tetragonal Tl2TiBr6 [P4/mnc, #128] exhibits an ML-estimated band-gap energy of 1.8 eV. FeCu2GeTe4 exhibits an ML-estimated volume per atom of 26.1 Å³ per atom.